These calculated values have been blurred a little, so none is exact.

The predicted metastable (0/−) thermodynamic transition level below the conduction band edge for Si on In's site next to interstitial O in bixbyite In2O3 (Ia-3), using approximate HSE06, is about 1.12 eV.
Note on substitutional aluminum on the hafnium site next to an oxygen monovacancy in hafnia (HfO$_{2}$) (Pca2$_{1}$): metastable (2−/3−) thermodynamic transition level below the conduction band edge with approximate HSE06 is 0.50 eV.
Question: For substitutional calcium on the lanthanum site next to a lanthanum monovacancy in rhombohedral LAO (R$\bar{3}$c), what is the metastable (−/2−) thermodynamic transition level below the conduction band edge in approximate HSE06? Answer: 4.4 eV.
Turning to substitutional sulfur on the oxygen site next to a native gallium interstitial in β-gallium(III) oxide (remark: S_O–Ga_i(+3) may not be converged), the approximate HSE06 metastable (4+/3+) thermodynamic transition level below the conduction band edge amounts to about 4.03 eV.
For substitutional aluminum on the lanthanum site next to substitutional germanium on the lanthanum site in A-lanthana, the metastable (2−/3−) thermodynamic transition level below the conduction band edge at the approximate HSE06 level of theory is 1.98 eV.
For a system consisting of N on O's site next to Sr on Hf's site in HfO2 (Pca21) (remark: the host may rearrange around N_O–Sr_Hf(+5); N_O–Sr_Hf(+5) may not be converged), the approximate HSE06 metastable (5+/4+) thermodynamic transition level below the conduction band edge is about 4.76 eV.
Property: metastable (−/2−) thermodynamic transition level below the conduction band edge; system: substitutional aluminum on the hafnium site next to substitutional magnesium on the hafnium site in hafnia (HfO$_{2}$) (Pca2$_{1}$) (remark: the host may rearrange around Al_Hf–Mg_Hf(-1)); approximate HSE06 value: 4.25 eV.
Going by approximate HSE06, the metastable (2−/3−) thermodynamic transition level below the conduction band edge for a native oxygen interstitial next to a native oxygen interstitial in corundum (aluminum oxide) should be 2.82 eV.
The metastable (0/−) thermodynamic transition level below the conduction band edge for substitutional lanthanum on the strontium site next to a titanium monovacancy in tetragonal STO (I4/mcm) (remark: sensitive to the host's soft mode; the perfect host can distort, which the reference lacks; the host may rearrange around La_Sr–v_Ti(0); La_Sr–v_Ti can rearrange into a lower defect), according to approximate HSE06, is 2.80 eV.
Approximate HSE06 puts the metastable (0/−) thermodynamic transition level below the conduction band edge for Mg on Hf's site next to N on O's site in monoclinic HfO2 (P21/c) at 2.86 eV.
For substitutional scandium on the zirconium site next to substitutional yttrium on the zirconium site in monoclinic zirconium dioxide (P2$_{1}$/c), we find the approximate HSE06 metastable (−/2−) thermodynamic transition level below the conduction band edge to be about 4.59 eV.
In this work, the metastable (2−/3−) thermodynamic transition level below the conduction band edge for substitutional gallium on the aluminum site next to substitutional germanium on the aluminum site in alpha-aluminum oxide (remark: some electrons of Ga_Al–Ge_Al(-3) may be the host's own) at the approximate HSE06 level is about 0.75 eV.
In this work, the metastable (3+/2+) thermodynamic transition level below the conduction band edge for substitutional phosphorus on the tellurium site next to a cadmium monovacancy in zinc blende cadmium telluride (F$\bar{4}$3m) (remark: P_Te–v_Cd(+3) can rearrange into a lower defect; P_Te–v_Cd can rearrange into a lower defect) at the approximate HSE06 level is about 0.63 eV.
At the approximate HSE06 level, the metastable (−/2−) thermodynamic transition level below the conduction band edge for interstitial O next to interstitial O in monoclinic HfO2 (P21/c) is about 4.1 eV.
